Surrogate-model predictions

## CoO (100) covered by cubic CdS (100)
surrogate r2SCAN+rVV10 results
W_sep: 0.96 J/m²

## P4/mmm MnPt(001) on Pm-3m Cu3Au(100)
surrogate r2SCAN+rVV10 results
W_sep: 3.12 J/m²

## ε-GaSe (0001) covered by ZrSi2 (001)
surrogate r2SCAN+rVV10 results
remark: this method failed a lab check: work of separation
W_sep: 0.39 J/m²

## Li3P (0001) covered by TaSi2 (0001)
surrogate r2SCAN+rVV10 results
remark: this method failed a lab check: work of separation
W_sep: 1.07 J/m²

## SmRh (111) covered by Na (111)
surrogate r2SCAN+rVV10 results
W_sep: 1.4 J/m²

## Ba2SnO4 (001) covered by BaCl2 (100)
surrogate r2SCAN+rVV10 results
W_sep: 0.27 J/m²

## Zr3GeO8 (001) covered by Mo3Ge (100)
surrogate r2SCAN+rVV10 results
remark: this method failed a lab check: work of separation
W_sep: 2.43 J/m²

## Li(110) on TaB(101) (CrB structure)
surrogate r2SCAN+rVV10 results
remark: this method has passed no lab check, and failed one on pairs that react
W_sep: 2.26 J/m²

## V (110) on BiOCl (001)
surrogate r2SCAN+rVV10 results
remark: this method failed a lab check: a work of adhesion's change between two substrates
W_sep: 1.59 J/m²

## AlAs (110) covered by NbP (001)
surrogate r2SCAN+rVV10 results
remark: this method failed a lab check: work of separation
W_sep: 2.63 J/m²

## MgAu (100) covered by V3Si (110)
surrogate r2SCAN+rVV10 results
W_sep: 3.36 J/m²

## SiC (110) (F-43m) covered by CuRhO2 (10-14)
surrogate r2SCAN+rVV10 results
W_sep: 4.08 J/m²